Estimated by a model fitted to DFT

According to estimated HSE06, a nearest-neighbor pair of Sn substituting for Hf and a C_O substitution in o-HfO2 (Pca21) has a binding energy of the pair in charge state +4 of 1.02 eV.